monoclinic Rh2InAs (P2_1/c) / ML-r²SCAN / B0 147 GPa
amorphous SiSb (atomic ratio Si:Sb = 51:49) / ML-r2SCAN+rVV10 (remark: a learned potential made the glass) / density 4.60 g/cm^3
rhombohedral Y28TePd7S8 (R-3m) / ML-r²SCAN / B0 66 GPa
Ho2Rh (Pnma), (112) surface / ML-GGA-PBEsol / γ_surf 1.22 J/m²
(10-10)-oriented hexagonal Sr2Cu3TaO6 surface (P6_3/mcm), from the bulk band edges / ML-r²SCAN / VBM depth below vacuum 4.38 eV
Cmcm ZrSi2(010) on I-42d CuGaS2(101) / ML-r2SCAN+rVV10 (remark: this method failed a lab check) / work of separation (WoS) 1.81 J/m²
(0001)-oriented hexagonal Al4GeSiTe2 surface (P6_3/mmc), from the bulk band edges / ML-r2SCAN+rVV10 / VBM depth below vacuum 4.83 eV
BaIr2Dy2 (Cmm2) / ML-r²SCAN / ħω_p 2.39 eV
4H-SiC (0001) contacted by CuS / ML-r²SCAN / specific interface energy γi 1.32 J/m²
(101)-oriented orthorhombic Ba2ZrSi2 surface (Ibam) / ML-r²SCAN / WF 2.60 eV
Ti4O2SeS (Pm) / ML-r²SCAN / estimated band-gap energy 0.00 eV
tetragonal NaPrTiO4 (P4/nmm) / ML-r²SCAN / high-frequency dielectric constant 4.16